These calculated values have been blurred a little, so none is exact.

With approximate r²SCAN, the segregation energy at the most favourable site for Ru with Te in solid solution (400 K) is -1.4 eV.
Note that the approximate r²SCAN segregation energy at the most favourable site for Ag with H in solid solution (400 K) is about 0.0 eV.
Estimated segregation energy at the most favourable site for Tc in Au at 500 K (approximate r²SCAN): 0.2 eV.
For Au with Al in solid solution (700 K), the approximate r²SCAN segregation energy at the most favourable site is -0.6 eV.
According to approximate r²SCAN, the segregation energy at the most favourable site for Au with Tl in solid solution (450 K) equals -0.45 eV.
We report the approximate r²SCAN segregation energy at the most favourable site for Ti with O in solid solution (700 K) as about -0.2 eV.
For Cu with Bi in solid solution (600 K), the segregation energy at the most favourable site expected from approximate r²SCAN is about -1.36 eV.
